Predictions of a model fitted to DFT

Task: estimate the ML-r2SCAN+U result for Tm2W3O12 in C2/c.
Answer: shear modulus 43.0 GPa

Q: What does ML-r2SCAN give for Ba5Fe5As in P-6m2?
A: The shear modulus is 12.2 GPa.

Q: What does ML-r2SCAN give for ScSi$_3$ in P4/mmm?
A: The shear modulus is 73 GPa.

Q: What does ML-r2SCAN give for NaO$_2$Tm in R$\bar{3}$m?
A: The shear modulus is 65 GPa.

Task: estimate the ML-r2SCAN result for NiPd$_2$Zn in P2$_1$/m.
Answer: shear modulus 53 GPa

Task: estimate the ML-r2SCAN result for MoNb$_2$Ta$_4$ in P$\bar{1}$.
Answer: shear modulus 55 GPa

Q: What does ML-r2SCAN give for AlRhSn$_5$ in P4/mmm?
A: The shear modulus is 18.5 GPa.

Task: estimate the ML-PBEsol result for HfSn6O8 in R-3.
Answer: shear modulus 19.2 GPa